Surrogate-model predictions

## Si, diffusion of the Lu_Si-V_Si complex, neutral charge state
ML-predicted HSE06 results
migration barrier: 2.43 eV

## Ga2O3 [C2/m], Pd migration by the interstitial mechanism, β-phase, charge +1
ML-predicted r2SCAN results
migration barrier: 0.23 eV

## GaAs, diffusion of the F_As-V_As complex, 3+ charge state
estimated r2SCAN results
migration barrier: 2.25 eV

## GeO2 [P42/mnm], Pt migration by the interstitial mechanism, rutile, charge +1
estimated r2SCAN results
migration barrier: 0.73 eV

## SiC [F-43m], Mo migration by the vacancy mechanism, 3C, on Si's site, paired with a vacancy of Si, charge +2
surrogate r2SCAN results
migration barrier: 5.63 eV

## LiTaO3 [R3c], migration of the Sc interstitial, rhombohedral, 3+ charge state
ML-estimated HSE06 results
migration barrier: 2.57 eV

## GaP [F-43m], Ru migration by the interstitial mechanism, zinc-blende, charge 0
ML-HSE06 results
migration barrier: 0.97 eV

## Si3N4 [P63/m], migration of the Ta interstitial, β-phase, neutral charge state
surrogate HSE06 results
migration barrier: 1.06 eV